formula, symmetry, case, functional, remark, result
LiBa2ReN4, P21/m, "La on Ba's site, in the growth that favours it most", ML-r2SCAN with HSE06 band edges, further charges may be stable, defect formation energy with EF halfway between the VBM and CBM -0.92 eV
O6PbPt2, P-31m, "neutral O vacancy defect, O-rich limit", ML-r²SCAN, -, formation energy 2.07 eV
CdLa2O4, Fd-3m, -, ML-r2SCAN+U, -, estimated band gap 2.69 eV
Ta3Sn/BeTe(110), -, -, ML-r²SCAN, -, interface energy 1.04 J/m^2